Wherever a method is named below, the value is a machine-learned estimate of what it would give, not a calculation or measurement. Some random noise has been added.

Estimated association energy for neutral pair from neutral constituents (energy cost of separating the pair) for the (Nb$_\text{Si}$ + Na$_\text{i}$) complex in zinc-blende SiGe (an ordered alloy) (ML-estimated hybrid DFT (HSE06)): 1.2 eV.
The short answer is that the ML-estimated hybrid DFT (HSE06) complex binding energy for neutral pair from neutral constituents (energy released on pairing) for interstitial carbon complexed with a substitutional bismuth impurity in Ge is 0.86 eV.
The work of separation (relaxed, with the impurity staying on whichever surface gives the lower energy) obtained with ML-estimated DFT (r2SCAN) for TiN(001) on MoB(112) with 10.4 atoms/nm² of N where the two meet (remark: not checked against measurements) is 0.9 J m-2.
The dopant segregation energy obtained with ML-estimated DFT (r2SCAN) for substitutional In at the interface of Zr5Ge3 on Si(111) (remark: an idealized interface) is about -0.79 eV.
Next is CoAl(110)/V-terminated VB2(0001) with 1.4e15 Cr atoms per square centimetre between film and substrate (remark: this method has passed no lab check, and failed one on pairs that react), where ML-estimated r²SCAN+rVV10 puts the relaxed film-substrate work of separation at 5.0 J m-2.
